These calculated values have been blurred a little, so none is exact.

Question: For interstitial phosphorus diffusion in corundum aluminium oxide (+5 charge state) (remark: r2SCAN's barrier changed by +0.91 eV from the smaller supercell to the larger, so it may not be converged in the cell's size), what is the migration barrier (in all three dimensions) in approximate HSE06 hybrid DFT? Answer: 3.76 eV.
For K migration by the interstitial mechanism in TiO2 (I41/amd, anatase, charge +1), the migration barrier (in all three dimensions) at the approximate HSE06 hybrid DFT level of theory is about 0.6 eV.
Evaluating the migration barrier (in all three dimensions) for interstitial germanium diffusion in bixbyite indium sesquioxide (+2 charge state) with approximate HSE06 hybrid DFT gives 0.83 eV.
In this work, the migration barrier (within the (0 0 1) plane) for interstitial ruthenium diffusion in bulk 2H-molybdenum(IV) sulfide (neutral) (remark: At the highest saddle the closed shell isn't the lowest electronic state; If the spin changes on the way, to 2 unpaired electrons, the barrier in r2SCAN could be as low as 0.87 eV; If the spin changes on the way, to 2 unpaired electrons, the barrier in HSE06 could be as low as 0.78 eV) at the approximate HSE06 hybrid DFT level is 1.49 eV.
Note that the approximate r2SCAN meta-GGA migration barrier (in all three dimensions) for interstitial fluorine diffusion in zincblende boron arsenide (+1 charge state) (remark: At the lowest form or the saddle a carrier is only weakly bound, and spreads over much of the supercell; The program warned of excitonic_instability at the lowest form or on the highest hop, so an electronic state may not be the lowest) is 2.58 eV.
The entry for interstitial antimony diffusion in zincblende boron nitride (-1 charge state) records the approximate r2SCAN meta-GGA migration barrier (in all three dimensions) as about 5.74 eV.
